Answer: the room-temperature ML-estimated forbidden gap of CsCo2S3 is 1.4 eV.